Estimates, from a fitted model

For each compound: ML-estimated refractive index n; ML-estimated Debye temperature θ_D [kelvins]; ML-estimated Young modulus [gigapascals]; ML-estimated formation energy [eV/atom]; ML-estimated melting point [K]
RuO(WO4), 3.00 350 140 -1.7 1373
As1.4N0.6, 3.23 280 66 0.15 788
HoVH5CO7, 1.71 410 71 -1.9 933
Na2Sr2S3O12, 1.56 380 60 -2.3 1132
CsFeAs2H3CO10, 1.65 320 49 -1.5 851
(PH4)2GeF6, 1.47 270 18 -1.3 304
PbCNO2, 2.17 230 53 -0.8 916
VAuO4, 2.30 250 56 -1.4 902